compound & space group & case & functional & E$_{m}$ [eV] \\
\hline
CrVN$_{2}$ & P4/mmm, #123 & N diffusion via vacancies, path: the easiest & ML-r2SCAN on a learned potential's paths & 2.4 \\
BaLuIO$_{6}$ & P4$_{2}$/m, #84 & Lu diffusion via vacancies, ion charge: 2, path: the easiest & ML-HSE06 on a learned potential's paths & 2.6 \\
IrN$_{4}$ & I4/m, #87 & N diffusion via vacancies, path: the easiest & ML-r2SCAN on a learned potential's paths & 1.1 \\
MgS & F-43m & Mg migration by the interstitial mechanism, charge: 2, path: the easiest & ML-HSE06 on a learned potential's paths & 1.1 \\
Ag$_{3}$VTe$_{4}$ & P-43m, #215 & interstitial Ag (Ag$_{i}$) diffusion, ion charge: 2, path: the easiest & ML-HSE06 on a learned potential's paths & 0.2 \\
SnZn & I4$_{1}$/amd, #141 & Zn diffusion via vacancies, path: the easiest & ML-r2SCAN on a learned potential's paths & 0.5 \\
Ga7BN8 & Cm & Ga migration by the vacancy mechanism, charge: 3, path: the easiest & ML-r2SCAN on a learned potential's paths & 1.8 \\
ordered MgSe$_{0.5}$S$_{0.5}$ & Pmma, #51 & interstitial Mg (Mg$_{i}$) diffusion, ion charge: 2, path: the easiest & ML-r2SCAN+rVV10 on a learned potential's paths & 0.6 \\
Hf$_{2}$Ta$_{10}$Si$_{17}$ & P6$_{3}$/mmc, #194 & Si diffusion via vacancies, path: the easiest & ML-r2SCAN on a learned potential's paths & 0.7 \\
Ge$_{2}$As$_{2}$S$_{7}$ & Pna2$_{1}$, #33 & As diffusion via vacancies, ion charge: 2, path: the easiest & ML-HSE06 on a learned potential's paths & 1.0 \\
In$_{7}$AuO$_{12}$ & C2/c, #15 & O diffusion via vacancies, ion charge: -2, path: the easiest & ML-r2SCAN on a learned potential's paths & 1.0 \\
ZnBe3O4 & R3m & O migration by the interstitial mechanism, path: the easiest & ML-HSE06 on a learned potential's paths & 0.7 \\
CaFe2O4-type strontium yttrium oxide & - & O diffusion via vacancies, ion charge: -2, path: the easiest & ML-HSE06 on a learned potential's paths & 0.6 \\
Na5Li(C2O4)3 & P1 & Na migration by the vacancy mechanism, charge: 2, path: the easiest & ML-HSE06 on a learned potential's paths & 0.5 \\
Cu$_{2}$HgSiS$_{4}$ & Pmn2$_{1}$, #31 & Cu diffusion via vacancies, ion charge: 1, path: the easiest & ML-r2SCAN on a learned potential's paths & 0.8 \\
barium cuprate (BaCuO$_{2}$) & Cmcm, #63 & O diffusion via vacancies, ion charge: -2, path: the easiest & ML-r2SCAN on a learned potential's paths & 1.1 \\
Ca4SnSiO4 & Pmn21 & O migration by the vacancy mechanism, charge: -2, path: the easiest & ML-r2SCAN on a learned potential's paths & 1.3 \\
manganese titanate (MnTiO$_{3}$) & Amm2, #38 & O diffusion via vacancies, ion charge: -2, path: the easiest & ML-r2SCAN on a learned potential's paths & 0.6 \\
lanthanum(III) telluride (La$_{2}$Te$_{3}$) & Fddd, #70 & Te diffusion via vacancies, ion charge: -2, path: the easiest & ML-HSE06 on a learned potential's paths & 1.5 \\
MgCd$_{5}$CuSi$_{2}$As$_{5}$ & I-42d, #122 & interstitial As (As$_{i}$) diffusion, path: the easiest & ML-HSE06 on a learned potential's paths & 0.6 \\
ordered Te$_{0.75}$S$_{2.25}$P$_{2}$ & Cccm, #66 & P diffusion via vacancies, ion charge: 3, path: the easiest & ML-r2SCAN+rVV10 on a learned potential's paths & 0.9 \\
Zn$_{2}$MnO$_{4}$ & I4$_{1}$/acd, #142 & interstitial Zn (Zn$_{i}$) diffusion, ion charge: 2, path: the easiest & ML-r2SCAN+U on a learned potential's paths & 0.3 \\
Rb$_{5}$TbNb$_{2}$O$_{9}$ & Pmmn, #59 & Rb diffusion via vacancies, ion charge: 3, path: the easiest & ML-HSE06 on a learned potential's paths & 0.5 \\
Be$_{2}$Ge$_{3}$O$_{8}$ & Pmn2$_{1}$, #31 & O diffusion via vacancies, ion charge: -2, path: the easiest & ML-HSE06 on a learned potential's paths & 1.4 \\